Properties predicted by machine learning for possibly hypothetical materials

Compound	Symmetry	System	Theory	Remark	Result
film of IrTe2 on AlGaSb2(001)	-	-	ML-r2SCAN with HSE06 band edges	this method failed a lab check	electron Schottky barrier 0.59 eV
orthorhombic LaAg3Ga(010) surface	Cmcm	-	ML-DFT (r2SCAN)	-	surface energy per unit area 0.94 J m⁻²
hexagonal lanthanum	P63/mmc	dilute-limit Sr incorporation	ML-DFT (r2SCAN)	-	enthalpy of solution from the pure element 0.42 eV
1L phosphorene supported on Ru(10-10)	-	-	ML-r2SCAN+rVV10 with HSE06 band edges	this method failed a lab check	electron Schottky barrier 0.58 eV